These calculated values have been blurred a little, so none is exact

approximate HSE predicts that a complex of interstitial H and interstitial H (H_i–H_i) in 4H-carborundum [P63mc] has a pair binding energy (positive = bound) for H_i^+ + H_i^+ ⇌ (H_i–H_i)^2+ of -0.15 eV.